Compound  Symmetry  System  Functional  Result
BaZnS2  Pnma  (101) surface, from the bulk band edges  ML-HSE06  ionization potential 5.35 eV
rubidium aluminum plutonium oxide (Rb2AlPu3O12)  R-3m, rhombohedral  -  ML-r2SCAN  hole mass 9.0 m_e
Sr-Pt-Au-Zn compound Sr2PtAu3Zn4  P-4m2, tetragonal  -  ML-r2SCAN  resistivity at 300 K 22.1 μΩ cm
cubic PbS(110) covered by cubic ZrOS(110)  -  -  ML-r2SCAN+rVV10 with HSE06 band edges  valence offset (film less substrate) -1.69 eV